Properties predicted by machine learning for possibly hypothetical materials (not calculations)

Task: estimate the ML-r2SCAN result for Cs2LaSnSb4F29 [P21/c].
Answer: vibrational free energy (50 K) 52 meV/atom

Q: What does ML-r2SCAN+rVV10 shifted to the HSE06 gap give for C$_{14}$H$_{14}$CoN$_{8}$O$_{2}$ [P2$_{1}$/c]?
A: The birefringence at long wavelengths is 0.3.

Task: estimate the ML-r2SCAN result for Rh4BiGe3 [Pm].
Answer: reflectance (650 nm) 53 %

Q: What does ML-r2SCAN+rVV10 shifted to the HSE06 gap give for V$_{3}$PoCl$_{7}$ [P3m1]?
A: The birefringence at 589 nm is 0.3.